Crystal & Symmetry & Method & Plasma frequency [eV] \\
\hline
VRuRhSi & F-43m & ML-r2SCAN & 1.62 \\